Estimated by a model fitted to DFT

According to ML-predicted r2SCAN+rVV10, P-6m2 TaN(11-20) on P4/mmm PdHg(101) has a work of separation of 2.63 J/m².